# Surrogate-model predictions for materials that may not exist (not simulated directly)

[ML-HSE06 hybrid DFT] monoclinic Lu3ReO7 [C2/c]: optical dielectric constant = 4.6
[ML-r2SCAN and r2SCAN+rVV10] rhombohedral HgZnTeS [R3m]: optical dielectric constant = 9
[ML-r2SCAN meta-GGA] monoclinic Mg8Cd8OTe8S7 [Cm]: ion-clamped dielectric constant (r²SCAN) = 5.6
[ML-r2SCAN and r2SCAN+rVV10] monoclinic Ba2TeS5 [Cm]: optical dielectric constant = 7.2
[ML-HSE06 hybrid DFT] Nb2Mo3O14 [Pmn21]: optical dielectric constant = 4.5
[ML-r2SCAN and r2SCAN+rVV10] BaSr4S5 [Immm]: optical dielectric constant = 4.3
[ML-r2SCAN meta-GGA] monoclinic C10H13N3O7 [P21]: optical dielectric constant = 2.7
[ML-HSE06 hybrid DFT] orthorhombic Ho3Sc2P5O20 [Cmmm]: optical dielectric constant = 2.9
[ML-r2SCAN meta-GGA] tetragonal La4Nb4SnC4O22 [I4/mmm]: ion-clamped dielectric constant (r²SCAN) = 4.3
[ML-r2SCAN and r2SCAN+rVV10] tetragonal RbLi2PS4 [I-42m]: optical dielectric constant = 3.8
[ML-HSE06 hybrid DFT] cubic Ba2SrMoO6 [Fm-3m]: optical dielectric constant = 4.1
[ML-r2SCAN meta-GGA] rhombohedral MnNa2S2 [R-3m]: ion-clamped dielectric constant (r²SCAN) = 4.5
[ML-r2SCAN and r2SCAN+rVV10] orthorhombic HgYCuTe3 [Cmcm]: optical dielectric constant = 11
[ML-r2SCANh] ScIrTe [F-43m]: optical dielectric constant = 15
[ML-r2SCAN meta-GGA] Zn2SnSiBr4 [I-4]: optical dielectric constant = 5.2
[ML-r2SCAN+U and HSE06] trigonal AcFeTeO6 [P-31c]: optical dielectric constant = 3.8
[ML-r2SCAN meta-GGA] hexagonal KAlCO4 [P63]: optical dielectric constant = 2.3
[ML-r2SCAN and HSE06] monoclinic LiPSeS2 [C2/m]: optical dielectric constant = 4.7
[ML-r2SCAN meta-GGA] Li2BeF4 [Pnma]: ion-clamped dielectric constant (r²SCAN) = 1.9
[ML-r2SCAN and r2SCAN+rVV10] orthorhombic Rb2Be3S4 [Ibam]: optical dielectric constant = 3.9
[ML-HSE06 hybrid DFT] trigonal CsNaNbF6 [P-31c]: optical dielectric constant = 2.0
[ML-r2SCAN meta-GGA] orthorhombic La8Hf3Ir3O24 [Imma]: ion-clamped dielectric constant (r²SCAN) = 6.1
[ML-r2SCAN meta-GGA] monoclinic MgEr2Te4 [P2]: ion-clamped dielectric constant (r²SCAN) = 7.9
[ML-r2SCAN meta-GGA] monoclinic InAl7N8 [Cm]: ion-clamped dielectric constant (r²SCAN) = 4.5